ML-r²SCAN gives ScSi2O6 (P-1) a shear modulus of 40.5 GPa.
ML-r²SCAN gives NiVSe2 (Pmna, no. 53) a shear modulus of 22.0 GPa.
ML-r²SCAN+rVV10 gives CaSb2F8 (P1, no. 1) a shear modulus of 12.7 GPa.
ML-r²SCAN gives Cr3Rh4Ge (I4/mmm, no. 139) a shear modulus of 99 GPa.
ML-r²SCAN+D4 gives CuV4Se8 (C2/m, no. 12) a shear modulus of 27.7 GPa.
ML-r²SCAN gives Sc3ZrNi (C2/m, no. 12) a shear modulus of 35.5 GPa.
ML-r²SCAN+U predicts that VZn2Co2BiO9 (Pbam, no. 55) has a shear modulus of 70 GPa.
ML-r²SCAN gives MoMn2PtN (P4/mmm, no. 123) a shear modulus of 98 GPa.
ML-r²SCAN predicts that LaGaSi3 (C2/m, no. 12) has a shear modulus of 45.4 GPa.
ML-r²SCAN+rVV10 predicts that Sn6SiO8 (P21/c, no. 14) has a shear modulus of 20.1 GPa.
ML-r²SCAN+rVV10 gives K4HBrCl2 (P2/m, no. 10) a shear modulus of 10.1 GPa.
ML-r²SCAN predicts that TcFe3 (P63/mmc, no. 194) has a shear modulus of 80 GPa.
ML-r²SCAN gives Ba4Ca2Hf2O11 (P42/mmc, no. 131) a shear modulus of 59 GPa.
ML-r²SCAN predicts that K4Au3 (P1, no. 1) has a shear modulus of 6.4 GPa.
ML-r²SCAN predicts that Hf5Zr5Si6Ge4 (C2, no. 5) has a shear modulus of 92 GPa.
ML-r²SCAN+rVV10 gives Ni2AsTe2 (P63/mmc) a shear modulus of 25.9 GPa.
ML-r²SCAN predicts that Hg3ZnSc8Se16 (P-4m2, no. 115) has a shear modulus of 23.4 GPa.
ML-r²SCAN+rVV10 gives Th2SiSnS8 (I41/acd, no. 142) a shear modulus of 27.1 GPa.
ML-r²SCAN predicts that ErZn2Co2H13 (Cc) has a shear modulus of 34.7 GPa.
ML-GGA-PBEsol gives MnAl2Ga15Rh12 (P4/mmm, no. 123) a shear modulus of 66 GPa.
ML-r²SCAN gives Hf5Pd8Ir5 (C2/m, no. 12) a shear modulus of 94 GPa.
ML-r²SCAN+U gives Nb2Fe4Ni3O14 (P-1, no. 2) a shear modulus of 73 GPa.
ML-r²SCAN predicts that TbNiIrAs2 (P4/nmm, no. 129) has a shear modulus of 53 GPa.
ML-GGA-PBEsol gives ZnGa5Al6 (Cm) a shear modulus of 17.6 GPa.